Surrogate-model predictions

Calculations on Si(Al)–Fe(i) in alpha-Al2O3 (R-3c, rhombohedral) with ML-estimated HSE yield a binding energy (positive if they attract) (Si_Al(-3) + Fe_i(0) → Si_Al–Fe_i(-3)) of 1.58 eV.
With surrogate HSE, we obtain for As(Si)–Cu(i) in c-Si a binding energy (positive if they attract) (between neutral defects) of 0.43 eV.
Calculations on Sn(Ge)–Zn(Ge) in rutile GeO2 (P4_2/mnm, tetragonal) with ML-HSE yield a binding energy (positive if they attract) (Sn_Ge(0) + Zn_Ge(-2) → Sn_Ge–Zn_Ge(-2)) of 0.03 eV.
With ML-estimated HSE, we obtain for Ca(Si)–N(O) in α-quartz O2Si (P3_221, trigonal) a binding energy (positive if they attract) (Ca_Si(0) + N_O(+1) → Ca_Si–N_O(+1)) of 3.72 eV.